These calculated values have been blurred a little, so none is exact

approximate HSE run on monoclinic HfO2, niobium incorporated on the hafnium sublattice next to yttrium incorporated on the hafnium sublattice (NbHf–YHf) finished: (0/1+) donor level above the valence band = 0.04 eV
approximate HSE run on α-quartz SiO2 (space group P3221), arsenic incorporated on the silicon sublattice next to sulfur incorporated on the oxygen sublattice (AsSi–SO) finished: (1-/0) acceptor level above the valence band = 4.31 eV
approximate HSE run on zinc-blende GaAs (space group F-43m), Ga vacancy (remark: v_Ga can rearrange into a lower defect) finished: (3-/2-) triple acceptor level above the valence band = 1.21 eV
approximate HSE run on α-Al2O3 (space group R-3c), oxygen divacancy (VO–VO) finished: (2-/1-) double acceptor level above the valence band = 7.28 eV